The following values are all machine-learning estimates of the named functional's results, rather than calculations or measurements. Some random noise has been added.

When an interstitial Al atom added to a single Ga4V defect in silicon (remark: all defects neutral) is treated with ML-estimated HSE06, the incremental interstitial binding energy is 2.9 eV.
According to ML-estimated HSE06, the trapping energy (energy released when the neutral cluster binds one more neutral interstitial) for an interstitial Cl atom trapped by a monovacancy with two Be substituted in its first shell in silicon equals about 4.8 eV.
If you need the capture energy (drop in energy on adding one neutral interstitial to the neutral cluster) for the Zr_i defect added to the vacancy-dopant cluster C2V in Si (Fd-3m), ML-estimated HSE06 gives 5.17 eV.
Question: For a vacancy decorated with three Ge on adjacent substitutional sites in silicon after capturing interstitial C, what is the sequential binding energy (energy with which the preformed neutral cluster holds one further neutral interstitial) in ML-estimated HSE06? Answer: 5.6 eV.
Our ML-estimated HSE06 estimate of the total binding energy for the vacancy-dopant cluster PAs2V in germanium (remark: all defects neutral) is 4.78 eV.
Note on a substitutional Li atom and Cu on the Si sublattice in adjacent positions in the Si (Fd-3m) lattice: pair binding energy (neutral charge states, negative if unbound) with ML-estimated HSE06 is about 1.5 eV.
For the neutral-pair binding energy (positive when the pair is more stable than its separate neutral parts) of the P-on-Si substitution and the Be-on-Ge substitution on neighbouring sites in SiGe (F-43m), ML-estimated HSE06 yields 2.0 eV.
Estimated defect-defect binding energy for the nearest-neighbour configuration of Zn at a site normally held by Ge and Se on a host lattice site in Ge (Fd-3m) (remark: all defects neutral) (ML-estimated HSE06): 1.64 eV.
With the ML-estimated HSE06 functional, the association energy (energy released on pairing, with all species neutral) for a single Al interstitial in the first coordination shell of one Au atom in place of a host Si atom in SiGe, ordered as zinc blende (the real alloy is random) works out to 2.1 eV.
According to ML-estimated HSE06, the trapping energy (energy released when the neutral cluster binds one more neutral interstitial) for the defect in Si made by adding Cl at an interstitial site to a vacancy with two Ge on neighbouring lattice sites equals 3.8 eV.
For a single Li atom replacing Ge paired with the Li interstitial at nearest-neighbour distance in SiGe (F-43m), we find the ML-estimated HSE06 pair binding energy (neutral charge states, negative if unbound) to be 1.9 eV.
In ML-estimated HSE06, the interstitial trapping energy (energy before capture minus energy after, neutral charge states throughout) associated with Mn at an interstitial site bound to a vacancy whose nearest neighbours include three Zn in germanium is 1.8 eV.
According to ML-estimated HSE06, the neutral-pair binding energy for a pair of adjacent defects in SiGe (F-43m) comprising interstitial F and Pd occupying one Si site equals 0.9 eV.
We consider the vacancy-dopant cluster AlV in Ge with an extra Cl atom between lattice sites attached, for which the ML-estimated HSE06 capture energy (drop in energy on adding one neutral interstitial to the neutral cluster) is about 3.2 eV.
Result for interstitial Cr as a nearest neighbour of substitutional As on the Si site in Si, ML-estimated HSE06 level, binding energy (separated minus paired, all defects neutral): about 0.1 eV.
With exchange and correlation described by ML-estimated HSE06, the full dissociation energy (cost of separating the cluster into a vacancy and individual dopants, all neutral) for a vacant site bordered by two Sb and two Ga in substitutional positions in Ge is 4.1 eV.
